Please note that all values here are machine-learned estimates of the indicated method's results, not actual calculations or measurements. Some random noise has been added.

Estimated HSE06 predicts the pair binding energy (neutral charge states, negative if unbound) for the first-neighbour pair formed by one H atom in place of a host O atom and a single Te atom replacing O in In2O3 to be 0.23 eV.
This section concerns a complex of the F_i defect and a single Te atom replacing O at nearest-neighbour separation in θ-Al2O3, whose neutral-state binding energy in estimated HSE06 is 0.37 eV.
Here the neutral-state binding energy for the Ag interstitial paired with substitutional Ti on the Cu site at nearest-neighbour distance in cuprite Cu2O is given by estimated HSE06 as about 1.91 eV.
For the Si_N substitutional defect as a nearest neighbour of the F-on-N substitution in BN (P63/mmc), the neutral binding energy (referenced to the two isolated neutral defects, positive if pairing is favoured) at the estimated HSE06 level of theory is 4.3 eV.
Estimated HSE06 puts the binding energy (energy released when two neutral defects form a neutral pair) for interstitial B in the first coordination shell of an extra Cl atom between lattice sites in ZnTe at about 3.1 eV.
